Learned estimates of DFT results (not calculations):

ML-r2SCAN with HSE06's shift run on glassy Zr0.5Si0.5O1.66N0.226 (remark: a learned potential made the glass; this method failed a lab check) finished: predicted Tauc gap = 4.5 eV
ML-r2SCAN with HSE06's shift run on amorphous Hf80Si11Al9 oxynitride with 22% N (remark: a learned potential made the glass; this method failed a lab check) finished: predicted Tauc gap = 4.1 eV
ML-r2SCAN with HSE06's shift run on amorphous Si13Ge14Te66Se7 (remark: a learned potential made the glass; this method failed a lab check) finished: predicted Tauc gap = 0.7 eV
ML-r2SCAN with HSE06's shift run on glassy Si0.65La0.3Y0.05O0.695N0.753 (remark: a learned potential made the glass; this method failed a lab check) finished: predicted Tauc gap = 4.3 eV
ML-r2SCAN with HSE06's shift run on amorphous Ge28Sn4Se68 (remark: a learned potential made the glass; this method failed a lab check) finished: predicted Tauc gap = 1.5 eV
ML-r2SCAN with HSE06's shift run on glassy Sb20Ge5Se75 (remark: a learned potential made the glass; this method failed a lab check) finished: predicted Tauc gap = 1.3 eV
ML-r2SCAN with HSE06's shift run on glassy 69.7SiO2–12.4P2O5–18MgO (mol%) (remark: a learned potential made the glass; this method failed a lab check) finished: predicted Tauc gap = 7.2 eV
ML-r2SCAN with HSE06's shift run on glassy Si0.63Mg0.37O1.067N0.375 (remark: a learned potential made the glass; this method failed a lab check) finished: predicted Tauc gap = 5.4 eV